Calculated results with some random noise added

Formula & Space group & System & Theory & Remark & Result \\
\hline
4H-carborundum & - & As_Si–Sc_Si & approximate HSE06 hybrid DFT & - & (1+/0) CTL above the VBM 0.72 eV \\
corundum (aluminium oxide) & - & Ca_Al–V_O & approximate HSE06 hybrid DFT & - & Eb (neutral pair from neutral constituents, energy cost of separating the pair) 4.33 eV \\
HfO2 (hafnium dioxide) & P21/c & Al–vacancy pair moving on the Hf sublattice, monoclinic, q = -5 & approximate r2SCAN meta-GGA & The guest and the vacancy have formal charges of one sign, so they may repel, and be kept together only by the definition & migration barrier Em in the [0 0 1] direction 2.08 eV \\
monoclinic ZrO2 & P21/c & C on O's site next to Sr on Zr's site & approximate HSE06 hybrid DFT & - & (0/1−) CTL above the VBM 3.42 eV \\
α-gallium(III) nitride & - & Ge_Ga–H_i & approximate HSE06 hybrid DFT & - & Eb (EF = Ev + Eg/2, energy cost of separating the pair) -0.48 eV \\
elemental silicon-I & - & Se_Si–H_i & approximate HSE06 hybrid DFT & - & Eb (neutral pair from neutral constituents, energy cost of separating the pair) 1.75 eV \\
beta-gallia & - & N_O–H_i & approximate HSE06 hybrid DFT & - & Eb (n-type limit, EF = Ec, energy cost of separating the pair) 1.31 eV \\
ordered Hf0.5Zr0.5O2 & Pc & F_O–Si_Hf, ordered alloy & approximate HSE06 hybrid DFT & some electrons of F_O–Si_Hf(-5) may be the host's own; F_O–Si_Hf(-5) may not be converged; some electrons of Si_Hf(-2) may be the host's own & Eb ((F_O-Si_Hf)′′′′′ from F_O′ + Si_Hf′′ + 2 e⁻, energy cost of separating the pair) 1.27 eV \\